ML-DFT (r2SCAN) predicts that AlIn2Pd2 [P-3m1] has an estimated VBM–CBM gap of 0.00 eV. ML-r²SCAN+rVV10 with HSE06 band edges predicts that the BaSb2O6 (11-20) [P-31m]/CdZnTe2 (112) [P-4m2] [zincblende (110)] heterojunction has a ΔEv (BaSb2O6 relative to CdZnTe2) of -3.35 eV. ML-hybrid DFT (HSE06) predicts that amorphous Si52Y34Sc14 oxynitride with 23% N (remark: a learned potential made the glass) has an estimated electronic gap counting tail states of 4.53 eV. ML-r²SCAN+rVV10 gives 1L-SnS2/TaS2 a rigid work of separation of 0.24 J/m². ML-DFT (r2SCAN) predicts that B5C6N5 [Cc] has an ε∞ (r2SCAN) of 7.12. ML-r²SCAN+U gives CaFe3Nb3O13 [P63] (at a temperature of 300 K) a phonon thermal conductivity of the isotopically pure crystal of 2.44 W/m·K. ML-HSE06 + spin-orbit coupling predicts that the junction between In0.6875Ga0.3125P and Cd0.25Mg0.75S0.3125Se0.6875, pseudomorphic on In0.1875Ga0.8125P(001) (remark: this method failed a lab check) has a ΔEc (Cd0.25Mg0.75S0.3125Se0.6875 relative to In0.6875Ga0.3125P) of 0.05 eV. ML-r²SCAN+rVV10 with HSE06 band edges predicts that the YPtSb (110) [F-43m]/MgTi2O5 (001) [Cmcm] heterojunction has a ΔEv (YPtSb relative to MgTi2O5) of 4.03 eV. ML-r²SCAN+rVV10 gives Tl (0001) on baryte-structured BaSO4 (001) (remark: this method failed a lab check) an interface separation energy of 0.30 J/m². ML-HSE06 + spin-orbit coupling predicts that the junction between GaAs0.5Sb0.5 and GaAs0.9375P0.0625, pseudomorphic on In0.75Al0.25As(001) (remark: this method failed a lab check) has a ΔEc (GaAs0.9375P0.0625 relative to GaAs0.5Sb0.5) of -0.21 eV. ML-r²SCAN+rVV10 predicts that Hg2TeO4 [P2/c] has a mh* of 1.17 m_0. ML-DFT (r2SCAN) predicts that BaH3N(0 0 1) surface [I4/mmm] has a specific surface energy of 0.24 J/m².